Estimates, from a fitted model

Table. ML-estimated forbidden gap [eV].
Sr$_{4}$NbVSe$_{8}$ = 0.9
Ba2Ga2O5 = 4.5
Ce$_{0.45}$La$_{0.55}$O$_{1.885}$ = 3.3
Sr2Ni0.28Zn0.72TeO6 = 4.0
Na$_{3}$Ta$_{2}$GaO$_{8}$ = 4.6
Nd$_{2}$FeIrO$_{6}$ = 1.2
Ag3MoO4F = 3.0
Yb$_{0.06}$Lu$_{1.94}$MgS$_{4}$ = 3.3
K$_{2}$Zn$_{3}$(GeS$_{4}$)$_{2}$ (Aea2, orthorhombic) = 3.2
CdGe$_{3}$Bi$_{4}$O$_{13}$ = 3.5
Na0.93Cd0.07NbO3 = 3.5
Lu$_{0.29}$Nd$_{0.71}$VO$_{4}$ = 3.5
NaSb$_{0.92}$Bi$_{0.08}$Se$_{2}$ = 1.1
Na$_{2}$GeI$_{6}$ = 1.6
SrCdSe$_{2}$ = 2.3
R-3c Al1.7In0.3O3 = 6.6